Estimates, from a fitted model

Columns: ML-estimated highest Raman-active frequency [wavenumbers]; ML-estimated bulk modulus [GPa]; ML-estimated linear thermal expansion coefficient [10⁻⁶/K]; ML-estimated mean atomic volume [Å³ per atom]
Mg<sub>3</sub>Sc<sub>0.04</sub>As<sub>1.95</sub>Te<sub>0.05</sub> (space group P-3m1, no. 164): 320 53 16.4 22.3
Cd0.1Hg0.9Te: 151 43.6 5.4 33.5
C5 Hf4 Zr2: 630 213 6.2 13.63
Sc3Au0.5Br0.5N: 475 119 11.5 17.23
La<sub>0.008</sub>Y<sub>0.992</sub>As<sub>0.99</sub>P<sub>0.01</sub>O<sub>4</sub> (space group I4<sub>1</sub>/amd, no. 141): 904 138 5.4 13.10
Ag1 Cu5 Se5: 240 66 15.2 19.25
DyAg3P2S7: 567 42.7 13.5 21.4
Cl3 Fe1 O9: 1169 22.8 26.8 14.56
Na<sub>2</sub>P<sub>1.9</sub>Se<sub>0.1</sub>: 428 28.9 28.5 22.3
Br2 Rb3 S2: 378 13.9 38.0 34.7
Ca1 F10 Fe1 Na1 Zr1: 660 51 12.9 13.82
C1 N1 Ni1 O1 (space group R3m, no. 160): 2120 68 13.6 10.86
Cl10 Rb2 W1 Zr1: 370 12.9 26.5 28.6
N2 Ni1 Rb2: 1097 27.9 26.8 22.7
Cu1 Mo2 O8 Rb1: 988 31.9 17.9 16.25
Al1 Li1 Y4: 275 44.5 14.4 27.6
F9 Se1 Ta1: 826 12.5 29.5 15.51
Br3 La3 Mo1 O6 (space group P6<sub>3</sub>/m, no. 176): 779 75 13.7 17.56
K2 N2 Rh1: 978 34.6 25.4 20.8
Na6CdBr8: 177 18.6 40.1 28.0
Ba3 Ir2 O7: 649 122 12.9 15.32
Tm<sub>2.1</sub>Ca<sub>2.9</sub>Ge<sub>4</sub>: 241 63 14.7 24.0
Ca2 I1 Li1 O6: 739 98 18.2 11.81
Tb<sub>0.15</sub>Lu<sub>0.85</sub>H<sub>1.96</sub>N<sub>0.02</sub>: 1264 85 15.0 10.92